Properties predicted by machine learning for possibly hypothetical materials (not first-principles results)

Task: estimate the ML-r2SCAN + SOC result for C20H14ClNO4 in P-1.
Answer: conduction spin splitting 0 meV

Q: What does ML-r2SCAN + SOC give for C7H11Cl3O in P-1?
A: The conduction spin splitting is 0 meV.

Q: What does ML-r2SCAN + SOC give for Be4ZrN4 in P2/c?
A: The conduction spin splitting is 0 meV.

Q: What does ML-r2SCAN + SOC give for Ca11Cd6Sb12 in C2/m?
A: The conduction spin splitting is 0 meV.

Q: What does ML-r2SCAN + SOC give for Ga3Cu3Sb3Se10 in Pmmm?
A: The conduction spin splitting is 0 meV.

Task: estimate the ML-r2SCAN + SOC result for Ga2InAsS3 in Cm.
Answer: conduction spin splitting 0 meV

Task: estimate the ML-r2SCAN + SOC result for Sr2O(TeO4) in C2/m.
Answer: conduction spin splitting 0 meV

Q: What does ML-r2SCAN + SOC give for TlHIBr in Cm?
A: The conduction spin splitting is 74 meV.

Task: estimate the ML-r2SCAN + SOC result for MgZr(AsO4)2 in I-4m2.
Answer: conduction spin splitting 0 meV

Task: estimate the ML-r2SCAN + SOC result for ZnRbVO4 in Pnma.
Answer: conduction spin splitting 0 meV

Q: What does ML-r2SCAN + SOC give for VAs2Se8 in P-4n2?
A: The conduction spin splitting is 0 meV.

Task: estimate the ML-r2SCAN + SOC result for Sr3Nd2Si3O12 in Ia-3d.
Answer: conduction spin splitting 0 meV

Task: estimate the ML-r2SCAN + SOC result for ZnNb2Rh3Sb3 in Cc.
Answer: conduction spin splitting 0 meV

Task: estimate the ML-r2SCAN + SOC result for Na2TlGaSe4 in P-1.
Answer: conduction spin splitting 0 meV

Task: estimate the ML-r2SCAN + SOC result for NdMgO2F in P21/m.
Answer: conduction spin splitting 0 meV

Q: What does ML-r2SCAN + SOC give for C9H21Cl2N3SbPt in P-1?
A: The conduction spin splitting is 0 meV.